# Output of a DFT surrogate for known or invented materials (not simulated directly)

According to ML-r2SCAN meta-GGA, ScAl2InP2O11 [P-1, triclinic] has a cohesive energy of 5.90 eV/atom.
According to ML-r2SCAN meta-GGA, TlLaAl4Si4 [P4/mmm, tetragonal] has a cohesive energy of 4.04 eV/atom.
According to ML-r2SCAN meta-GGA, Na3AgCl4 [I4/mmm] has a cohesive energy of 3.14 eV/atom.
According to ML-r2SCAN meta-GGA, BaRh2Ga6Al3 [P6/mmm, hexagonal] has a cohesive energy of 3.92 eV/atom.
At the ML-r2SCAN+rVV10 level, InSbSiSe5 [P3m1, trigonal] shows a cohesive energy of 3.40 eV/atom.
According to ML-r2SCAN meta-GGA, KAl2O2(PO4) [C2/c] has a cohesive energy of 5.72 eV/atom.
At the ML-r2SCAN+rVV10 level, CaBa2Cd2S4(SH)F [I4/m] shows a cohesive energy of 4.13 eV/atom.
At the ML-r2SCAN meta-GGA level, KGa(GeO3)2 [R-3] shows a cohesive energy of 4.79 eV/atom.
According to ML-r2SCAN meta-GGA, AgSeS [P213, cubic] has a cohesive energy of 2.87 eV/atom.
According to ML-r2SCAN meta-GGA, MnNbPtAl [F-43m, cubic] has a cohesive energy of 5.33 eV/atom.
At the ML-r2SCAN meta-GGA level, VH2 [P1] shows a cohesive energy of 3.37 eV/atom.
At the ML-r2SCAN meta-GGA level, SrMgAsH [P4/nmm, tetragonal] shows a cohesive energy of 3.12 eV/atom.
At the ML-r2SCAN meta-GGA level, Sc2HfIr3Si3 [Fmm2] shows a cohesive energy of 6.69 eV/atom.
At the ML-r2SCAN meta-GGA level, LaRh3Fe8 [R3m, rhombohedral] shows a cohesive energy of 4.86 eV/atom.
At the ML-r2SCAN meta-GGA level, TmLuAl3In4Au3 [P-3m1, trigonal] shows a cohesive energy of 3.72 eV/atom.
At the ML-r2SCAN+rVV10 level, NiIn2Te4 [P1, triclinic] shows a cohesive energy of 3.18 eV/atom.